ML estimates.

Q: What does ML-r2SCAN+rVV10 give for amorphous Te-B (48 at.% B, balance Te) (remark: a learned potential made the glass)?
A: The formation energy per atom (E_form) is 0.06 eV/atom.

Task: estimate the ML-r2SCAN meta-GGA result for K2Zn2AsP (P-6m2).
Answer: εs 11.8

Q: What does ML-r2SCAN meta-GGA give for ThP2N4 (C2)?
A: The CBM effective mass is 1.58 m₀.

Q: What does ML-r2SCAN meta-GGA give for ZnMn5 (C2/m)?
A: The G-modulus is 53 GPa.

Task: estimate the ML-r2SCAN with HSE06 band edges result for Cu vacancy in BaCuTl2Cl3 (P21/m) (in the growth that favours it most) (remark: further charges may be stable).
Answer: defect formation energy E^f for a mid-gap Fermi level -0.11 eV

Task: estimate the ML-r2SCAN meta-GGA result for AlGa2Au3Cu3 (P-62m).
Answer: compression modulus 130 GPa

Q: What does ML-DD-RSH-CAM give for the N vacancy (V_N) in SrGeN2 (R-3m) (remark: further charges may be stable)?
A: The (0/-1) level relative to the valence band maximum is 2.58 eV.

Task: estimate the ML-r2SCAN+rVV10 result for a bilayer of NbCoTe2 (remark: this method failed a lab check).
Answer: work of separation W_sep 0.372 J m-2

Q: What does ML-r2SCAN meta-GGA give for Ir6NiW5(100) (Immm)?
A: The surface energy is 2.97 J m-2.

Q: What does ML-r2SCAN meta-GGA give for La2SiBC (P21/m)?
A: The enthalpy of formation is -0.53 eV/atom.

Q: What does ML-r2SCAN with HSE06 band edges give for iridium oxide on top of aluminum nitride (0001) (remark: this method failed a lab check)?
A: The n-SBH is 3.85 eV.

Task: estimate the ML-r2SCAN meta-GGA result for NbAcBa2O6 (C2/m).
Answer: CBM effective mass 0.85 m₀

Task: estimate the ML-r2SCAN with HSE06's shift result for amorphous W41Sn12Sb4Te43 (remark: a learned potential made the glass; this method failed a lab check).
Answer: predicted optical band gap (Tauc) 1.37 eV

Q: What does an ML model of a learned potential give for amorphous Ge19S81?
A: The ρ is 2.23 g/cm^3.

Q: What does ML-r2SCANh give for CdHg3S4 (Pmn21)?
A: The enthalpy of formation is -0.40 eV/atom.

Task: estimate the ML-HSE06 hybrid DFT result for amorphous Rh73Y19Sb8 oxide (remark: a learned potential made the glass).
Answer: predicted band gap including tail states 3.73 eV

Q: What does ML-HSE06 hybrid DFT give for C on S's site in AgGaS2 (Pna21) (remark: further charges may be stable)?
A: The (0/-1) level relative to the valence band maximum is 1.05 eV.

Q: What does ML-RPBE give for the (111) surface of Al8InGa7Sb16 (P-4m2)?
A: The Ead of C using RPBE is 3.84 eV.

Task: estimate the ML-r2SCAN+rVV10 with HSE06 band edges result for a film of vanadium(110) on strontium hafnate (001).
Answer: n-SBH 1.07 eV

Task: estimate the ML-r2SCAN+rVV10 result for La4SrSe5 (P-4c2).
Answer: ωp 4.02 eV

Q: What does ML-r2SCAN+rVV10 with HSE06 band edges give for interstitial H (H_i) in Y2RaS4 (Cmcm) (optimal growth conditions for forming the defect) (remark: further charges may be stable)?
A: The defect formation energy E^f for a mid-gap Fermi level is 0.61 eV.

Q: What does ML-GW (G0W0 from r2SCAN) give for Sn3Ag8Mg3Cs2S14 (Pmn21)?
A: The predicted energy band gap is 2.11 eV.

Q: What does ML-r2SCAN meta-GGA give for an amorphous SiO2/HfO2 gate stack with 50% Li–50% La oxide dipole layer (remark: a learned potential made the glass; this method failed a lab check; the HfO2 is largely crystalline)?
A: The threshold voltage shift is -0.775 V.

Q: What does ML-RPBE give for the (001) surface of Sc5Au2Bi3Sn2 (I4/mmm)?
A: The Ead of N using RPBE is 0.32 eV.

Q: What does ML-r2SCAN+rVV10 give for a bilayer of SnBi2S4 (remark: this method failed a lab check)?
A: The work of separation W_sep is 0.280 J m-2.

Q: What does ML-r2SCAN+rVV10 give for a Mo3Ga(100)/zinc(0001) stack (remark: this method failed a lab check)?
A: The W_sep is 2.94 J m-2.

Q: What does ML-r2SCAN meta-GGA give for CsMn2CuH12Ir2 (P-1)?
A: The hole effective mass mp* is 6.5 m₀.

Task: estimate the ML-r2SCAN meta-GGA result for BiNi5Sr8P3(132) (Cmcm).
Answer: r2SCAN-calculated oxygen adsorption energy ΔE_O -1.93 eV

Task: estimate the ML-r2SCAN meta-GGA result for Sr2AlSiErSe7 (Pc).
Answer: high-frequency dielectric constant 5.69

Q: What does ML-r2SCAN+rVV10 give for Fm-3m K2PtCl6(100) on P63mc AlN(11-20) (remark: this method failed a lab check)?
A: The W_sep is 0.27 J m-2.

Task: estimate the ML-r2SCAN+rVV10 with HSE06 band edges result for Ta3Al2C(110) on a lanthanum niobate (110) substrate (remark: this method failed a lab check).
Answer: n-SBH 1.05 eV

Q: What does ML-r2SCAN meta-GGA give for CaAu5 on top of c-BN(001)?
A: The interfacial energy per unit area (γ_int) is 3.87 J m-2.